Neural-network predictions for materials that may not exist:

Calculations on Ca2CrSiO7 in P63mc with ML-DFT-r2SCAN yield an E of 94 GPa.